Estimated by a model fitted to DFT

ML-predicted r²SCAN+rVV10 predicts that PrCd(110) (Pm-3m) with a LaRh(010) (Cmcm) overlayer has a work of separation per unit area of 1.5 J m⁻².
ML-predicted r²SCAN+rVV10 predicts that RbTmS2(10-14) (R-3m) with a Na(110) (Im-3m) overlayer (remark: this method failed a lab check: work of separation) has a work of separation per unit area of 0.7 J m⁻².